Machine-learned estimates follow: all values approximate what the named method would give, and none is a calculation or measurement. Some random noise has been added.

Method: ML-estimated r2SCAN; property: best-site segregation energy; structure: an extra O atom between lattice sites at an interface site in the Hf0.7Al0.3O1.59N0.18/SiGe(001) stack (remark: an idealized interface; a learned potential made the glass); value: about -0.2 eV.
System: an extra Mn atom between lattice sites placed at the Ir-on-Si(111) interface (remark: an idealized interface); functional: ML-estimated r2SCAN; solute segregation energy (energy with the dopant at its preferred interface site less that with it in the semiconductor): -2.1 eV.
The predicted interfacial dopant segregation energy for the Sc_i defect placed at the ScTaO4-on-SiGe(001) interface (remark: an idealized interface; a learned potential made the glass), using ML-estimated r2SCAN, is -4.7 eV.
Density functional theory with ML-estimated r2SCAN puts the dopant segregation energy for Te substituting for Si sitting between the V4As3 (relaxed from COD 1527137) film and the Si(111) surface (remark: an idealized interface) at -2.06 eV.
The ML-estimated r2SCAN number for the segregation energy (minimum dopant energy over interface sites minus its energy within the semiconductor) of an extra Zn atom between lattice sites at the interface between BaSi and Ge(111) (remark: an idealized interface) is -2.10 eV.
